Estimates for ideal, clean interfaces

When the CuTe (001)/AlAs (110) interface is calculated with estimated r²SCAN+rVV10 (remark: this method failed a lab check: work of separation), the interfacial work of separation is 0.24 J/m².